Q: What does ML-r²SCAN+rVV10 give for a-N27Ta26C25Si22 (ρ = 2.426 g/cm³) (remark: a learned potential made the glass)?
A: The energy of formation from the elements is -0.48 eV atom⁻¹.

Task: estimate the ML-r²SCAN+rVV10 result for a-SiO2-WO3-GeO2 (molar ratio 57:29:14) (remark: a learned potential made the glass).
Answer: energy of formation from the elements -2.51 eV atom⁻¹

Task: estimate the ML-r²SCAN+rVV10 result for a-B51C33O16 (ρ = 2.491 g/cm³) (remark: a learned potential made the glass).
Answer: energy of formation from the elements -0.24 eV atom⁻¹

Q: What does ML-r²SCAN+rVV10 give for a-Te69Se15In10Al6 (remark: a learned potential made the glass)?
A: The energy of formation from the elements is -0.12 eV atom⁻¹.